Please note that all values here are machine-learned estimates of the indicated method's results, not actual calculations or measurements. Some random noise has been added.

This section concerns Ta(110)/Pd₂Si(101̄1) (Fe2P type) with B at 0.91 monolayer coverage between film and substrate (remark: not checked against measurements), whose interfacial work of separation in surrogate r²SCAN is 2.6 J/m2.
Checked the surrogate r²SCAN work of adhesion (energy per area to part the interface into relaxed surfaces, leaving the impurity where the energy is lower) for a layer of Mg(0001) on a substrate of YOF(0001) (rhombohedral oxyfluoride type) with 5.8e14 F atoms per square centimetre sandwiched between them (remark: not checked against measurements) and got about 0.5 J/m2.
Within the surrogate r²SCAN approximation, the interfacial work of separation (both surfaces relaxed, impurity retained by the one that binds it more strongly) for an overlayer of Pb(111) on AlF₃(011̄2) (rhombohedral trifluoride type) with N at a dose of 7.3e14 cm^-2 at the buried interface (remark: not checked against measurements) takes the value 0.31 J/m2.
We report the surrogate r²SCAN relaxed work of adhesion for Ru(0001) on MgGa₂O₄(001) (spinel type) with C at a coverage of 0.19 ML where the two meet (remark: not checked against measurements) as 0.7 J/m2.
We report the surrogate r²SCAN relaxed work of separation (cost per unit area of detaching the film, with the impurity on the more favourable face) for W(110) on La₂SiO₅(1̄01) (X1 oxyorthosilicate type) with 3.5e14 atoms/cm² of P where the two meet (remark: not checked against measurements) as 0.4 J/m2.
Result for the Ir(001)/Ta₃N₅(011) (pseudobrookite type) junction incorporating an amount of P equivalent to 1 ML (remark: this method failed its lab check), surrogate r²SCAN+rVV10 level, relaxed work of adhesion: 1.1 J/m2.
The value we adopt for the surrogate r²SCAN relaxed adhesion energy (work per area to split the interface, minimized over which surface keeps the impurity) of the Cr(110)-on-YAlO₃(001) (orthorhombic perovskite type) interface carrying 7.7 atoms/nm² of F (remark: not checked against measurements) is 1.45 J/m2.
[surrogate r²SCAN+rVV10] The work of separation for Co(0001) on CaF₂(111) (fluorite type) with 9.2 atoms/nm² of O where the two meet (remark: this method failed a lab check: a work of adhesion's change between two substrates) is 0.4 J/m2.
If surrogate r²SCAN+rVV10 is used for Ir(111) in contact with Ru-terminated RuSi(111) (caesium chloride type) across an interface containing 2.3 atoms of F per square nanometre (remark: this method has passed no lab check, and failed one on pairs that react), the resulting interfacial work of separation is 2.9 J/m2.
Question: For a layer of Ru(0001) on a substrate of PbO(001) (litharge type) with S at 12.6 atoms per nm² sandwiched between them (remark: not checked against measurements), what is the work of adhesion (energy per area to part the interface into relaxed surfaces, leaving the impurity where the energy is lower) in surrogate r²SCAN? Answer: 0.0 J/m2.
We consider Nb(110) in contact with Nb₂O₅(111) (B-type pentoxide type) across an interface containing C at an areal density of 7.9 nm^-2 (remark: this method failed a lab check: a work of adhesion's change between two substrates), for which the surrogate r²SCAN+rVV10 relaxed adhesion energy (work per area to split the interface, minimized over which surface keeps the impurity) is 2.38 J/m2.
The surrogate r²SCAN value of the work of separation for the CuAu(101)-on-TiSi₂(010) (C49 structure) interface carrying H at 0.15 monolayer coverage (remark: not checked against measurements) is 2.1 J/m2.
We consider Ag(111) deposited over Cl at 5.0 atoms per nm² on B-terminated HfB₂(0001) (aluminium diboride type) (remark: not checked against measurements), for which the surrogate r²SCAN relaxed work of separation is 0.6 J/m2.
Surrogate r²SCAN+rVV10 predicts the relaxed work of adhesion for W(110) on ZrC(001) (rock salt type) with F at an areal density of 5.7 nm^-2 trapped beneath the film (remark: this method has passed no lab check, and failed one on pairs that react) to be 1.51 J/m2.
Note that the surrogate r²SCAN+rVV10 interfacial work of separation for Ba(110) in contact with MgSiN₂(100) (β-NaFeO2 type) across an interface containing O at a coverage of 1/2 ML (remark: this method failed its lab check) is about 1.1 J/m2.
